Pbcn Mo2C(010) on P41212 SiO2(100) by ML-r²SCAN+rVV10 with HSE06 band edges (remark: this method failed a lab check) => n-type SBH 3.02 eV
Al (111) on an YScO3 (001) substrate by ML-r²SCAN+rVV10 with HSE06 band edges (remark: this method failed a lab check) => n-type SBH 2.28 eV
Ti2InN (10-10) on a Rb2ZnCl4 (010) substrate by ML-r²SCAN+rVV10 with HSE06 band edges (remark: this method failed a lab check) => n-type SBH 1.12 eV
ScGe2 (010) on a Cu2MgSiSe4 (110) substrate by ML-r²SCAN+rVV10 with HSE06 band edges (remark: this method failed a lab check) => n-type SBH 0.73 eV
Cmc21 MoP2(010) on Fm-3m MnS(100) by ML-r²SCAN+rVV10 with HSE06 band edges (remark: this method failed a lab check) => n-type SBH 1.86 eV
Ag3Sn (001) on a skutterudite RuSb3 (100) substrate by ML-r²SCAN+rVV10 with HSE06 band edges (remark: this method failed a lab check) => n-type SBH 0.46 eV
PtGe2 (101) on a WSe2 (0001) substrate by ML-r²SCAN+rVV10 with HSE06 band edges (remark: this method failed a lab check) => n-type SBH 0.65 eV
Ta2C (01-11) on a cubic LaAlO3 (110) substrate by ML-r²SCAN+rVV10 with HSE06 band edges (remark: this method failed a lab check) => n-type SBH 0.61 eV
LaNi2 (111) on an AgGaTe2 (101) substrate by ML-r²SCAN+rVV10 with HSE06 band edges (remark: this method failed a lab check) => n-type SBH 0.28 eV
TiSi2 (111) [Fddd] on a Cu3VSe4 (100) substrate by ML-r²SCAN+rVV10 with HSE06 band edges (remark: this method failed a lab check) => n-type SBH 0.70 eV
Pm-3m BaNbO3(111) on Immm RbO(011) by ML-r²SCAN+rVV10 with HSE06 band edges (remark: this method failed a lab check) => n-type SBH 2.09 eV
P63/mmc Co(0001) on Pnma Ca2Sn(001) by ML-r²SCAN+rVV10 with HSE06 band edges (remark: this method failed a lab check) => n-type SBH 0.37 eV
YPt3 (110) on a ZrOS (110) substrate by ML-r²SCAN+rVV10 with HSE06 band edges (remark: this method failed a lab check) => n-type SBH 1.21 eV
Fm-3m Ag(100) on Fddd Sc2Te3(001), fit 2 by ML-r²SCAN+rVV10 with HSE06 band edges (remark: this method failed a lab check) => n-type SBH 0.15 eV
PdCoO2 (01-12) on a MgAl2O4 (111) substrate by ML-r²SCAN+rVV10 with HSE06 band edges (remark: this method failed a lab check) => n-type SBH 4.79 eV
Ti2GaC (10-10) on an InSe (0001) [P63/mmc] substrate by ML-r²SCAN+rVV10 with HSE06 band edges (remark: this method failed a lab check) => n-type SBH 0.10 eV